{"formula": "a-Te-W-Si-N (28 at.% W, 16 at.% Si and 13 at.% N, balance Te)", "xc": "ML-r²SCAN+rVV10", "remark": "a learned potential made the glass", "mass density [g/cm^3]": 7.4}
{"formula": "a-Se-Ge-Te (22 at.% Ge and 4 at.% Te, balance Se)", "xc": "ML-r²SCAN+rVV10", "remark": "a learned potential made the glass", "mass density [g/cm^3]": 4.2}